Values estimated by a neural network for known or invented materials (not calculations):

With ML-r2SCAN+rVV10, we obtain for Ca (111) on ZrSiO4 (101) (zircon type) (remark: this method failed a lab check) a work of interfacial separation per unit area of 1.59 J m⁻².

Calculations on TiN (001) on BaO-ended BaZrO3 (001) (cubic perovskite type) with ML-r2SCAN+rVV10 (remark: this method failed a lab check) yield a work of interfacial separation per unit area of 0.66 J m⁻².

With ML-r2SCAN+rVV10, we obtain for Na (110) on HfC (110) (rock salt type) (remark: this method failed a lab check) a work of interfacial separation per unit area of 1.76 J m⁻².

Calculations on Sr (111) on La2SiO5 (−101) (X1 oxyorthosilicate type) with ML-r2SCAN+rVV10 (remark: this method failed a lab check) yield a work of interfacial separation per unit area of 0.82 J m⁻².

Calculations on CuAu(101) on B-ended ScB2(0001) (aluminium diboride structure) with ML-r2SCAN+rVV10 (remark: this method failed a lab check) yield a work of interfacial separation per unit area of 3.39 J m⁻².

With ML-r2SCAN+rVV10, we obtain for Hf(0001) on MgO(110) (rock salt structure) (remark: this method failed a lab check) a work of interfacial separation per unit area of 2.51 J m⁻².

With ML-r2SCAN+rVV10, we obtain for Au (111) on KCl (110) (rock salt type) (remark: this method failed a lab check) a work of interfacial separation per unit area of 0.41 J m⁻².

Calculations on Ag (111) on Ca-ended CaZrO3 (010) (orthorhombic perovskite type) with ML-r2SCAN+rVV10 (remark: this method failed a lab check) yield a work of interfacial separation per unit area of 0.78 J m⁻².

Calculations on Sn (100) on WO3 (010) (monoclinic tungsten trioxide type) with ML-r2SCAN+rVV10 (remark: this method failed a lab check) yield a work of interfacial separation per unit area of 0.53 J m⁻².

Calculations on Rh (111) on MgTiO3 (10−14) (ilmenite type) with ML-r2SCAN+rVV10 (remark: this method failed a lab check) yield a work of interfacial separation per unit area of 1.26 J m⁻².

Calculations on Sn(100) on LiNbO3(11−20) (lithium niobate structure) with ML-r2SCAN+rVV10 (remark: this method failed a lab check) yield a work of interfacial separation per unit area of 0.43 J m⁻².

With ML-r2SCAN+rVV10, we obtain for W (110) on LiGaO2 (100) (β-NaFeO2 type) (remark: this method failed a lab check) a work of interfacial separation per unit area of 2.59 J m⁻².

With ML-r2SCAN+rVV10, we obtain for Co(0001) on SiO2(110) (rutile structure) (remark: this method failed a lab check) a work of interfacial separation per unit area of 1.17 J m⁻².

With ML-r2SCAN+rVV10, we obtain for Pb (111) on AlF3 (10−10) (rhombohedral trifluoride type) (remark: this method failed a lab check) a work of interfacial separation per unit area of 0.19 J m⁻².

Calculations on Al3Sc (111) on KTaO3 (110) (cubic perovskite type) with ML-r2SCAN+rVV10 (remark: this method failed a lab check) yield a work of interfacial separation per unit area of 1.15 J m⁻².

With ML-r2SCAN+rVV10, we obtain for Rh (001) on OsB2 (110) (ruthenium diboride type) (remark: this method failed a lab check) a work of interfacial separation per unit area of 4.89 J m⁻².